Machine-learning estimates for known or invented materials (not calculations)

[ML-r2SCAN] MoSi2Pt in Amm2, orthorhombic: reflectance at a wavelength of 633 nm = 47.0 %
[ML-r2SCAN] zinc tantalum molybdenum oxide Zn2TaMoO6 in P2_1/m, monoclinic: E_coh = 5.53 eV atom⁻¹
[ML-r2SCAN+rVV10] Sc-Bi-Mn compound Sc3Bi2Mn in Immm, orthorhombic (remark: probably metallic, and in good metals electrons carry most of the heat): minimal lattice thermal conductivity (k_min) = 0.538 W m-1 K-1
[ML-r2SCAN] Sc2InP in Amm2: minimum plasma frequency = 2.03 eV
[ML-r2SCAN+U] Zn2FeGe2Sb(NO4)6 in P1: energy of the lowest non-ferromagnetic order relative to the ferromagnetic state = -1 meV per magnetic atom
[ML-r2SCAN+rVV10] IrAu7FeSb7F48 in P-1, triclinic: energy of the lowest non-ferromagnetic order relative to the ferromagnetic state = 0 meV per magnetic atom
[ML-r2SCAN+rVV10] La-Sr-Cu compound LaSr3Cu4 in P3m1, trigonal: reflectance at a wavelength of 633 nm = 66.9 %
[ML-r2SCAN] Y-La-Zr compound YLaZr2 in P4/mmm, tetragonal, neutral vacant zirconium site (Va_Zr): total magnetic moment change ΔM upon vacancy formation = 0.004 μ_B
[ML-r2SCAN] Ba11Ag19SnPt3 in C2/m: lowest plasmon energy ħω_pl = 7.9 eV
[ML-r2SCAN] Rb6PdSi2 in R-3m: ratio of absorption cross-section to particle volume for a small sphere suspended in water at wavelengths of 700 to 1350 nm = 9.9 μm²/μm³
[ML-r2SCAN] YCa2SbO6 in P2_1/c, monoclinic: elastic stiffness C11 = 250 GPa
[ML-r2SCAN+rVV10] Ba6CN2 in C2/m: V/N = 37.8 Å³/atom
[ML-r2SCAN] zinc indium gallium phosphide ZnIn12Ga8P9 in P-3m1, trigonal: ε_2 at 5 eV excluding the intraband (Drude) term = 8.26
[ML-r2SCAN] Hf-V-Ga compound Hf3V2Ga6 in Pmmn, orthorhombic: density of states at the Fermi level = 0.419 per eV per atom
[ML-r2SCAN] AlAgGa6 in P4/mmm: luminous transmittance T_lum for a 10 nm thin film = 9.9 %
[ML-r2SCAN] Dy3Al24Fe12PtPb2 in Pmm2: density of states at the Fermi level = 0.370 per eV per atom